# ML estimates for known or invented materials (not first-principles results)

When a vacancy on the oxygen sublattice in C3H8ON2 (space group P2_12_12, orthorhombic) is calculated with ML-HSE06 hybrid DFT (remark: further charges may be stable), the (+/0) level relative to the valence band maximum is 1.68 eV.
We ran ML-HSE06 hybrid DFT on silver-site lanthanum in Ag3TaTe2S2 (space group P2/m, monoclinic) (remark: further charges may be stable) and found that its (+/0) level relative to the valence band maximum is 0.93 eV.
When tin-site hafnium in orthorhombic CaSnO3 is calculated with ML-DD-RSH-CAM (remark: further charges may be stable), the (+/0) level relative to the valence band maximum is 1.55 eV.
We ran ML-r²SCAN+rVV10 with HSE06 band edges on a thallium-on-tellurium antisite in Tl5AcTe4 (space group C2/m, monoclinic) (remark: further charges may be stable) and found that its (+/0) level relative to the valence band maximum is 0.50 eV.
We ran ML-DD-RSH-CAM on Co on Ca's site in Ca6HfO8 (space group Fm-3m) (remark: further charges may be stable) and found that its (+/0) level relative to the valence band maximum is 2.85 eV.
When chromium-site phosphorus in CrO3 (space group Ama2, orthorhombic) is calculated with ML-HSE06 hybrid DFT (remark: further charges may be stable), the (+/0) level relative to the valence band maximum is 1.35 eV.
When tin-site antimony in Ca5Sn2As6 (space group Pbam, orthorhombic) is calculated with ML-r²SCAN+rVV10 with HSE06 band edges (remark: further charges may be stable), the (+/0) level relative to the valence band maximum is 0.55 eV.
When oxygen-site chlorine in NiTc(BO3)2 (space group P2_1, monoclinic) is calculated with ML-r²SCAN with HSE06 band edges (remark: further charges may be stable), the (+/0) level relative to the valence band maximum is 2.49 eV.
When lanthanum-site zirconium in CaLaAgTe3 (space group P2_1/m, monoclinic) is calculated with ML-HSE06 hybrid DFT (remark: further charges may be stable), the (+/0) level relative to the valence band maximum is 1.06 eV.
When calcium-site actinium in CaO (space group Fm-3m, cubic) is calculated with ML-r²SCAN with HSE06 band edges (remark: further charges may be stable), the (+/0) level relative to the valence band maximum is 5.38 eV.
We ran ML-DD-RSH-CAM on magnesium-site lithium in ordered Mg0.5Hg0.5S0.25Se0.75 (space group C2, monoclinic) (remark: further charges may be stable) and found that its (+/0) level relative to the valence band maximum is 0.33 eV.
We ran ML-r²SCAN+rVV10 with HSE06 band edges on selenium-site hydrogen in PbIrScTe2Se (space group Cmcm, orthorhombic) (remark: further charges may be stable) and found that its (+/0) level relative to the valence band maximum is 0.37 eV.
When tellurium-site iodine in K2Te (space group Fm-3m, cubic) is calculated with ML-HSE06 hybrid DFT (remark: further charges may be stable), the (+/0) level relative to the valence band maximum is 2.87 eV.
We ran ML-r²SCAN with HSE06 band edges on gallium-site silicon in ZnInGaO4 (space group Cmcm, orthorhombic) (remark: further charges may be stable) and found that its (+/0) level relative to the valence band maximum is 2.71 eV.
We ran ML-HSE06 hybrid DFT on an actinium-on-francium antisite in FrAcS2 (space group R-3m, rhombohedral) (remark: further charges may be stable) and found that its (+/0) level relative to the valence band maximum is 3.36 eV.
We ran ML-r²SCAN with HSE06 band edges on a vacancy on the arsenic sublattice in BeGeAsP (space group Cc, monoclinic) (remark: further charges may be stable) and found that its (+/0) level relative to the valence band maximum is 0.39 eV.
When interstitial H in Na3Ag3W2O6Cl6 (space group R-3) is calculated with ML-HSE06 hybrid DFT (remark: further charges may be stable), the (+/0) level relative to the valence band maximum is 2.36 eV.
We ran ML-HSE06 hybrid DFT on barium-site cobalt in Ba4Bi2O (space group I4mm, tetragonal) (remark: further charges may be stable) and found that its (+/0) level relative to the valence band maximum is 0.01 eV.
We ran ML-r²SCAN with HSE06 band edges on N on O's site in WO3 (space group Pbcn) (remark: further charges may be stable) and found that its (+/0) level relative to the valence band maximum is 1.03 eV.
We ran ML-HSE06 hybrid DFT on titanium-site manganese in BaTi4O9 (space group Pmmn, orthorhombic) (remark: further charges may be stable) and found that its (+/0) level relative to the valence band maximum is 0.70 eV.
We ran ML-HSE06 hybrid DFT on an oxygen-on-arsenic antisite in Ca4As2O (space group I4/mmm, tetragonal) (remark: further charges may be stable) and found that its (+/0) level relative to the valence band maximum is 1.65 eV.
When calcium-site europium in Ca2AgBiS4 (space group Fmm2, orthorhombic) is calculated with ML-DD-RSH-CAM (remark: further charges may be stable), the (+/0) level relative to the valence band maximum is 0.42 eV.
When oxygen-site chlorine in RbZn2(HPO4)(PO4) (space group P-1, triclinic) is calculated with ML-HSE06 hybrid DFT (remark: further charges may be stable), the (+/0) level relative to the valence band maximum is 3.91 eV.
When oxygen-site fluorine in CuInO2 (space group P6_3/mmc, hexagonal) is calculated with ML-HSE06 hybrid DFT (remark: further charges may be stable), the (+/0) level relative to the valence band maximum is 1.58 eV.
When interstitial H in C (space group Fd-3m) is calculated with ML-HSE06 hybrid DFT (remark: further charges may be stable), the (+/0) level relative to the valence band maximum is 1.41 eV.
We ran ML-HSE06 hybrid DFT on O vacancy in CuSc2GaO6 (space group Ibca) (remark: further charges may be stable) and found that its (+/0) level relative to the valence band maximum is 1.60 eV.
We ran ML-r²SCAN with HSE06 band edges on a tellurium interstitial in ordered Mg0.5Zn0.5Te (space group Pmc2_1, orthorhombic) (remark: further charges may be stable) and found that its (+/0) level relative to the valence band maximum is 0.37 eV.
We ran ML-r²SCAN+rVV10 with HSE06 band edges on Cl on S's site in Cd2Zn2Te3S (space group C2) (remark: further charges may be stable) and found that its (+/0) level relative to the valence band maximum is 1.80 eV.
When Ga on Al's site in La2AlN3 (space group C2/c) is calculated with ML-r²SCAN with HSE06 band edges (remark: further charges may be stable), the (+/0) level relative to the valence band maximum is 0.07 eV.
We ran ML-DD-RSH-CAM on a vacancy on the phosphorus sublattice in ordered Ba1.5Ca1.5Sc2As2P2 (space group P-1, triclinic) (remark: further charges may be stable) and found that its (+/0) level relative to the valence band maximum is 1.52 eV.
When barium-site yttrium in BaB2Se4 (space group Cccm, orthorhombic) is calculated with ML-r²SCAN+rVV10 with HSE06 band edges (remark: further charges may be stable), the (+/0) level relative to the valence band maximum is 2.12 eV.
We ran ML-DD-RSH-CAM on a vacancy on the antimony sublattice in Sr9CaHfSb3N5 (space group P2_1/m, monoclinic) (remark: further charges may be stable) and found that its (+/0) level relative to the valence band maximum is 1.62 eV.